Tl(0001)/InTaO$_{4}$($\bar{1}$11) interface
functional: ML-r2SCAN+rVV10
remark: this method failed a lab check
W$_{sep}$: 0.63 J/m^2

ZrTiN (Pmn2$_{1}$, orthorhombic), neutral N-site vacancy ($\mathrm{V_{N}}$), N-rich
functional: ML-DFT-r2SCAN
energy of formation: 4.39 eV

Ca$_{2}$Mg$_{4}$Cr$_{4}$NiO$_{17}$ (P1, triclinic), (001) slab, from the bulk band edges
functional: ML-DFT-HSE06
E$_{vac}$ − E$_{VBM}$: 6.25 eV

amorphous Ge-Sc-O-N (cation ratio Ge:Sc = 77:23, N/(N+O) = 0.5)
functional: ML-r2SCAN with HSE06's shift
remark: a learned potential made the glass; this method failed a lab check
estimated Tauc band gap: 3.52 eV

AlAs/AlAs$_{0.75}$P$_{0.25}$ heterojunction, coherently strained to (110)-oriented Ge
functional: ML-HSE06 with spin–orbit coupling
remark: this method failed a lab check
valence-band offset (first layer minus the second layer): 0.10 eV

TiBe$_{2}$Al$_{8}$Ga$_{8}$Mo$_{4}$ (R$\bar{3}$m, rhombohedral)
functional: ML-DFT-r2SCAN
incompressibility: 132 GPa

tetragonal NbAs(101)/cubic ZrOS(110) Schottky contact
functional: ML-r2SCAN+rVV10 with HSE06 band edges
remark: this method failed a lab check
electron injection barrier: 0.89 eV

Fe$_{4}$GeAs (P$\bar{6}$2m, hexagonal)
functional: ML-r2SCAN+rVV10
plasma frequency: 3.24 eV